Estimated by a model fitted to DFT

Q: What does ML-estimated HSE06 give for a complex of Te in place of one O atom and interstitial Na in alpha-quartz SiO2 (remark: shallow levels aren't counted)?
A: The thermodynamic +1/-1 level above the valence band is 6.06 eV.